Calculated results with some random noise added

wurtzite GaN [P6₃mc], migration of the fluorine interstitial, q=-1 / approximate HSE06 hybrid DFT / migration barrier (along [0 0 1]): 1.88 eV
ordered crystalline InGaZnO₄ [P2/m], migration of the phosphorus interstitial, q=+5 / approximate r2SCAN meta-GGA (remark: In r2SCAN a form with the displaced host atom further from the guest, or the host further rearranged, lies up to 0.3 eV below the lowest compact form) / migration barrier (along [0 1 0]): 2.49 eV
wurtzite AlN [P6₃mc], migration of the silver interstitial, q=+1 / approximate r2SCAN meta-GGA / migration barrier (within the (0 0 1) plane): 1.08 eV
fcc Pt [Fm3̄m], migration of the Ru_Pt–v_Pt pair / approximate r2SCAN meta-GGA (remark: The final single points moved r2SCAN's barrier by -0.27 eV, so it depends on the k-points, or on which electronic state a run finds) / migration barrier (in all three dimensions): 2.31 eV
orthorhombic YF₃ [Pnma], migration of the sulfur interstitial, q=-2 / approximate r2SCAN meta-GGA / migration barrier (within the (1 0 0) plane): 0.74 eV
bixbyite Y₂O₃ [Ia3̄], migration of the Hf_Y–v_Y pair, q=-2 / approximate r2SCAN meta-GGA / migration barrier (in all three dimensions): 3.43 eV
diamond-cubic C [Fd3̄m], migration of the potassium interstitial, q=+1 / approximate r2SCAN meta-GGA / migration barrier (in all three dimensions): 2.33 eV
LaAlO3 [R-3c], Co migration by the interstitial mechanism, rhombohedral, charge +1 / approximate r2SCAN meta-GGA (remark: At the highest saddle the closed shell isn't the lowest electronic state; If the spin changes on the way, to 2 unpaired electrons, the barrier in r2SCAN could be as low as 1.99 eV; If the spin changes on the way, to 2 unpaired electrons, the barrier in HSE06 could be as low as 1.74 eV) / migration barrier (along [1 2 -1]): 2.87 eV
ZnSe [F-43m], Ge migration by the interstitial mechanism, zinc-blende, charge +2 / approximate r2SCAN meta-GGA / migration barrier (in all three dimensions): 0.63 eV
HfO2 [Pca21], Ta migration by the interstitial mechanism, polar orthorhombic, charge +2, unpaired electrons: 1 / approximate r2SCAN meta-GGA (remark: r2SCAN's barrier changed by +0.33 eV from the smaller supercell to the larger, so it may not be converged in the cell's size) / migration barrier (along [0 0 1]): 1.95 eV
orthorhombic Si₂N₂O [Cmc2₁], migration of the S_N–v_N pair, q=+2 / approximate r2SCAN meta-GGA (remark: At the highest saddle the closed shell isn't the lowest electronic state) / migration barrier (along [0 0 1]): 4.41 eV
α-quartz GeO₂ [P3₁21], migration of the F_O–v_O pair, q=+1 / approximate HSE06 hybrid DFT / migration barrier (in all three dimensions): 3.58 eV
YOF [R-3m], Ta migration by the interstitial mechanism, rhombohedral, charge +5 / approximate r2SCAN meta-GGA (remark: In r2SCAN a form with the displaced host atom further from the guest, or the host further rearranged, lies up to 0.3 eV below the lowest compact form; In r2SCAN the search met a form with two or more host atoms on other elements' sites, 3.6 eV under the path's top; The r2SCAN search in 96 sites also met a path whose top is at only about 2.0 eV) / migration barrier (within the (0 0 1) plane): 2.72 eV
CdTe [F-43m], Na migration by the interstitial mechanism, zinc-blende, charge +1 / approximate r2SCAN meta-GGA / migration barrier (in all three dimensions): 0.88 eV
hexagonal La₂O₃ [P3̄m1], migration of the gold interstitial, q=+1 / approximate r2SCAN meta-GGA / migration barrier (within the (0 0 1) plane): 0.11 eV
zinc blende GaSb [F4̄3m], migration of the Zn_Ga–v_Ga pair, q=-4 / approximate HSE06 hybrid DFT (remark: The guest and the vacancy have formal charges of one sign, so they may repel, and be kept together only by the definition) / migration barrier (in all three dimensions): 1.91 eV